Crystal, Symmetry, Case, Functional, Remark, Result
PdN2O6, #14, F substituting for O (F_O), ML-HSE06 hybrid DFT, further charges may be stable, (1+/0) charge transition level above the VBM 0.59 eV
CdBaKHF6, #58, -, ML-r2SCAN meta-GGA, -, hole mass 5.3 m0
ordered In0.2Ga0.8As, #119, temperature: 300, ML-r2SCAN+rVV10, -, direction-averaged phonon thermal conductivity of the isotopically pure crystal at 300 K from the Boltzmann transport equation with r2SCAN 20.5 W/mK
Cr2MnSe4, #227, (311) slab, an ML model of the study of adsorption in HSE06+D4 (starting from r2SCAN's structures), -, ΔE_ads(OH) at the HSE06-D4 level -0.33 eV
PbHfO3/KNb0.5Sb0.5O3 heterojunction on SrHf0.25Ti0.75O3(001), -, -, an ML model of a dielectric-dependent hybrid + SOC, this method failed a lab check, valence band discontinuity ΔE_v (positive if higher in PbHfO3) 1.27 eV
Au(001) on SrF2(111) (fluorite structure), -, -, ML-r2SCAN+rVV10, this method failed a lab check, work of separation 0.45 J/m²
K3SbO4, #62, -, ML-r2SCAN+rVV10, -, compression modulus 37.2 GPa
AlLaSi, #189, -, ML-r2SCAN meta-GGA, -, formation energy -0.65 eV per atom
C6H4Br8O3, #15, -, ML-r2SCAN+rVV10, -, hole mass 5.6 m0
Mo3Bi2CuDyO14, #166, -, ML-r2SCAN meta-GGA, -, direction-averaged phonon thermal conductivity of the isotopically pure crystal at 300 K from the Boltzmann transport equation with r2SCAN 0.99 W/mK
RaKBP2O8, #9, (20-1) slab, ML-r2SCAN meta-GGA, -, ionization potential (IP) 5.88 eV
Al2Pd9Cr, #63, -, ML-r2SCAN meta-GGA, -, plasma energy ħω_p 3.16 eV
AlInP2(100) [P-4m2] [zincblende (110)]/MgTe2(110) [Pa-3], -, -, ML-r2SCAN+rVV10 with HSE06 band edges, -, valence band discontinuity ΔE_v (positive if higher in AlInP2) -0.15 eV
CoAl(110)–MgO(110) interface, -, -, ML-r2SCAN+rVV10, this method failed a lab check, work of separation 2.05 J/m²
GaAs0.0625P0.8125Sb0.125/MgS on GaAs(110), -, -, ML-HSE06 + SOC, this method failed a lab check, conduction band discontinuity ΔE_c (positive if higher in MgS) 0.36 eV
Ir(001) on SiC(110) (zinc blende structure), -, -, ML-r2SCAN+rVV10 with HSE06 band edges, -, n-type Schottky barrier 0.91 eV
1L-ZrS3 in contact with Ti2CCl2, -, -, ML-r2SCAN+rVV10, -, unrelaxed W_sep 0.28 J/m²
Hf5Li4O12, #164, -, ML-r2SCAN+rVV10, -, shear modulus of elasticity 60 GPa
Rb3N4H12F3, #61, -, ML-r2SCAN meta-GGA, without LO-TO splitting, highest phonon wavenumber at q = 0 (without LO–TO splitting) 3702 cm⁻¹
ordered Ba1.5Sr0.5GaTaO6, #224, -, ML-r2SCAN meta-GGA, -, static k value 30.5
NiTe6O13, #148, -, ML-r2SCAN+U, -, compression modulus 47.8 GPa
Hf5Ga3 on Si(111), -, -, ML-r2SCAN with HSE06 band edges, this method failed a lab check, n-type Schottky barrier 0.37 eV
LiNO3, #212, -, ML-r2SCAN meta-GGA, -, orientation-averaged linear expansion coefficient α(300 K) 32.5 10⁻⁶/K
CaV2O6, C2/m, Mo on V's site, ML-DD-RSH-CAM, further charges may be stable, (1+/0) charge transition level above the VBM 4.01 eV